Values estimated by a neural network:

We ran ML-r²SCAN+rVV10 with HSE06 band edges on substitutional Nb on the Hf site in hafnium(IV) sulfide (No. 166) (remark: further charges may be stable) and found that its transition level above valence band (0/-1) is 1.5 eV.

We ran ML-HSE06 hybrid DFT on Cs2CdSe3 (No. 160) and found that its estimated band gap is 2.2 eV.

We ran ML-PBEsol+U on Sr3V9WO27 (No. 115) and found that its electronic permittivity is 4.6.

We ran ML-DD-RSH-CAM on substitutional Li on the Zn site in ordered inverse spinel dizinc stannate (No. 91) (remark: further charges may be stable) and found that its transition level above valence band (0/-1) is 1.9 eV.

When Ti on the Zn site in Zn3Ti2O7 (No. 36) is calculated with ML-r²SCAN with HSE06 band edges (remark: further charges may be stable), the transition level above valence band (+1/0) is 3.8 eV.

We ran ML-r²SCAN+D3 on amorphous Se0.65As0.25Sb0.1 (remark: a learned potential made the glass) and found that its estimated gap without tail states is 1.5 eV.

We ran ML-r2SCAN meta-GGA on the Ni_Ir–Ir_Ni double antisite in Ni2ZrIr (No. 194) (charge: 0) and found that its energy to exchange two nearby atoms is 0.2 eV.

We ran ML-r²SCAN with HSE06 band edges on substitutional Li on the Zn site in zinc monosulfide (No. 160) (remark: further charges may be stable) and found that its transition level above valence band (0/-1) is 0.3 eV.

We ran ML-HSE06 with spin-orbit coupling on copper cadmium germanium sulfide (No. 82) and found that its estimated band gap is 1.7 eV.

When HfTaBiN (No. 166) is calculated with ML-r2SCAN meta-GGA, the bulk modulus is 84 GPa.

When PH10C4OF4 (No. 4) (T/K = 300) is calculated with ML-r2SCAN meta-GGA, the isotopically pure lattice thermal conductivity is 1.0 W/(m K).

We ran ML-r²SCAN+rVV10 on Zr7AlMo6N4 (No. 194) and found that its shear modulus is 110 GPa.

We ran ML-r²SCAN, quasi-harmonic to first order on K6Pa2Sn3P4Se7O14 (No. 14) and found that its mean linear thermal expansion at 300 K by r2SCAN is 17 10⁻⁶/K.

We ran ML-r2SCAN meta-GGA on the Cu2CdB2O6 (100) surface (No. 14) (from the bulk band edges) and found that its ionization energy is 5.9 eV.

When Zn0.25Cd0.5Mg0.25Se/CdS0.75Te0.25 on InAs(110) is calculated with ML-HSE06 + SOC (remark: this method failed a lab check), the hole barrier from the first layer into the second is -0.3 eV.

We ran ML-r²SCAN+rVV10 on CsSmO2 (No. 166) and found that its formation energy is -2.9 eV/atom.

When the (101) surface of Ba8Hf3Ta4O24 (I4/mmm) (from the bulk band edges) is calculated with ML-HSE06 hybrid DFT, the ionization energy is 5.8 eV.

We ran an ML model of the study of adsorption in HSE06+D4 (starting from r²SCAN's structures) on the (110) surface of Cu2AuTaTe4 (P-42m) and found that its adsorption energy of Cl by HSE06+D4 is -0.5 eV.

When YAl12Si4Rh2C (Pmmm) is calculated with ML-r2SCAN meta-GGA, the bulk modulus is 117 GPa.

When Ta-ended 211 MAX-type Ta2AlC(0001) covered by Rh(111) is calculated with ML-r²SCAN+rVV10 (remark: this method failed a lab check), the work of separation is 6.3 J/m².

We ran ML-r²SCAN+rVV10 on CaCO3(10-14) deposited on TbHg(100), fit 2 (remark: this method failed a lab check) and found that its work of separation is 1.5 J/m².

When RbMnSb (No. 129) is calculated with ML-r²SCAN+rVV10, the hole mass is 0.8 m_e.

When crystalline AlMo on amorphous SiO2 is calculated with ML-r2SCAN meta-GGA (remark: a learned potential made the glass; this method failed a lab check), the effective work function is 4.0 eV.

When rutile-type MgF2(101) covered by Bi(0001) is calculated with ML-r²SCAN+rVV10 with HSE06 band edges, the electron barrier is 3.1 eV.